Read every value below as a machine-learned estimate of what the stated method would give, not as a calculation or measurement. Some random noise has been added.

For the pair stabilization energy (energy saved by combining two neutral defects into a neutral complex) of one fluorine atom in place of a host S atom as a nearest neighbour of arsenic at a site normally held by S in monolayer MoS2, estimated HSE06 yields 1.7 eV.
Evaluating the association energy (neutral defects, isolated defects minus complex) for the complex formed by the Na interstitial and the Zn interstitial in rutile stannic oxide (P42/mnm, tetragonal) with estimated HSE06 gives 0.80 eV.
Note on Sb at the O position neighboring a N self-interstitial (Sb(O)–N(i)) in sinoite (disilicon dinitride oxide): complex binding energy (positive = bound) for neutral defects with estimated HSE06 is about 3.72 eV.
The predicted association energy for neutral defects (positive if bound) for the Ag-Zr pair (Ag(Si)–Zr(Si)) in quartz (silica) (P3221, #154), using estimated HSE06, is 0.4 eV.
The table lists the estimated HSE06 E_bind (neutral defects, isolated defects minus complex) for Mg at the W position adjacent to Sb at the S position in 2H-WS2 as 0.65 eV.
Based on estimated HSE06, the binding energy (positive if they attract) (between neutral defects) for V_{Ge}–Bi_{Ge} in quartz-type GeO2 is estimated at 6.4 eV.
Based on estimated HSE06, the binding energy (positive if they attract) (between neutral defects) for a magnesium–palladium defect pair (MgIn–PdIn) in ZB InP is estimated at about -0.2 eV.
With estimated HSE06, the binding energy Eb (positive if bound) for neutral pair from neutral constituents for a pair made of an Ag-for-Zn substitution and a C-for-Zn substitution in B4 ZnO is 3.14 eV.
The predicted binding energy (neutral pair from neutral constituents, positive if bound) for the complex formed by an Au substitutional on Zn and an As substitutional on Zn in cubic zinc selenide, using estimated HSE06, is about 2.48 eV.
Checked the estimated HSE06 binding energy (positive if they attract) (between neutral defects) for a pair made of As substituting for Zr and a Hf vacancy in monoclinic ZrHfO₄ (Pc, no. 7, ordered alloy phase) and got 4.08 eV.
Using estimated HSE06, we find that the Eb (positive means attraction) for neutral pair from neutral constituents for Cl on O's site next to Re on La's site in hexagonal La2O3 (P-3m1) is 0.7 eV.
Estimated HSE06 puts the binding energy (positive if they attract) (between neutral defects) for a vacancy of O next to Pd on Mg's site in MgO (Fm-3m) at 3.2 eV.
The estimated HSE06 number for the binding energy Eb for neutral defects (> 0 is attractive) of Bi incorporated on the Sn sublattice complexed with interstitial Na (Bi_Sn–Na_i) in α-SnO (P4/nmm) is 0.1 eV.
